TaCoAl — ML-estimated Debye temperature: 380 K
CdGeLi₂Se₄ — ML-estimated band gap energy: 1.6 eV
TbCu₀.₇₂₇₅Ag₀.₂₄₂₅Sb₂ — ML-estimated hardness: 334 HV
Mn₀.₉₈Mg₀.₀₁Sr₀.₀₁Ge₀.₈₅Si₀.₁₅O₃ — ML-estimated elastic constant C11: 201 GPa
CsI₃Pd — ML-estimated band gap energy: 1.1 eV
FeAgSe2N6 — ML-estimated volume per atom: 16.47 Å^3
Mn(SO4)2 — ML-estimated melting point T_m: 730 kelvins
Fe₀.₉Co₀.₁Sb₂Te₄ — ML-estimated Debye temperature: 160 K
RbNi2BO3Br2 — ML-estimated band gap energy: 4.0 eV
RbSe₂ [I-42d] — ML-estimated lattice constant c: 3.546 Å
LiGa₀.₁₄Sb₀.₈₆Se₂ — ML-estimated band gap energy: 1.2 eV
Ge₄Bi₂O₁₁ — ML-estimated formation enthalpy: -1.70 eV/atom
Eu3TbGa2P5 — ML-estimated band gap energy: 0.63 eV
Li2W2SO10 — ML-estimated refractive index: 1.91
Rb4Zn3F10 — ML-estimated volume per atom: 15.42 Å^3
CaNaAs — ML-estimated Debye temperature: 280 K